# Values estimated by a neural network

## amorphous Ti60Cu40 oxide
ML-r²SCAN+rVV10 results
remark: a learned potential made the glass
Young's modulus (Y): 108 GPa

## amorphous Zn47Ti22W16Ge15 oxide
ML-r²SCAN+rVV10 results
remark: a learned potential made the glass
Young's modulus (Y): 77 GPa